According to ML-DFT (r2SCAN), N$_6$W$_5$Al (Cmmm) has a C$_{abs}$/V of a small sphere in water (400–700 nm) of 14.8 μm²/μm³.